These calculated values have been blurred a little, so none is exact

At the approximate HSE06 hybrid DFT level, the Ti-vacancy pair (TiSi–VSi) in 4H-SiC (remark: Ti_Si–v_Si(-4) may not be converged; Ti_Si–v_Si can rearrange into a lower defect; v_Si can rearrange into a lower defect) shows an E_bind ((Ti_Si–V_Si)^4- formed from Ti_Si^- + V_Si^3-, positive if bound) of 0.67 eV.

According to approximate HSE06 hybrid DFT, the Si-Zn pair (SiGa–ZnGa) in zinc-blende GaP (No. 216) has an E_bind (EF at midgap, positive if bound) of 0 eV.

According to approximate HSE06 hybrid DFT, the Al-vacancy pair (AlZn–VIn) in monoclinic InGaZnO4 (No. 10) (ordered alloy) (remark: Al_Zn–v_In(+1) can rearrange into a lower defect; the host may rearrange around Al_Zn–v_In(+1); Al_Zn–v_In can rearrange into a lower defect; the host may rearrange around v_In(0)) has an E_bind (EF at the VBM, positive if bound) of 0.39 eV.

According to approximate HSE06 hybrid DFT, the O-O pair (O_i–O_i) in alpha-quartz SiO2 (No. 154) has an E_bind (neutral defects, positive if bound) of 2.09 eV.